Li3NaO10Si4 in No. 12; ML-r2SCAN+rVV10; density ρ: 2.55 g/cm^3
SbTe2 in No. 12; ML-HSE06+D3; density ρ: 6.63 g/cm^3
InSe6Tl6 in No. 62; ML-DFT-r2SCAN; density ρ: 7.92 g/cm^3
wurtzite ILi; ML-DFT-r2SCAN; density ρ: 3.36 g/cm^3